A machine-learned model estimated all of the following values to approximate the stated functional; they are not calculations or measurements. Some random noise has been added.

ML-HSE06 neutral complex binding energy for substitutional Ta on the Ge site paired with one Ag atom in an interstitial position at nearest-neighbour distance in SiGe (F-43m): 0.7 eV.
Result for the nearest-neighbour configuration of Ta occupying one Ge site and interstitial Al in SiGe, ordered as zinc blende (the real alloy is random), ML-HSE06 level, pairing energy (isolated neutral defects minus neutral pair, positive if bound): about 1.71 eV.
The entry for Se on a host lattice site next to substitutional C on the Ge site in germanium (remark: all defects neutral) records the ML-HSE06 defect-pair binding energy as 0.68 eV.
With ML-HSE06, the defect-pair binding energy for N on the Ge sublattice adjacent to Si at a site normally held by Ge in Ge (remark: all defects neutral) is 0.14 eV.
If ML-HSE06 is used for a single Fe interstitial bound to the MgV cluster in Si, the resulting incremental binding energy (separate cluster and interstitial minus the combined complex, all neutral) is about 2.46 eV.
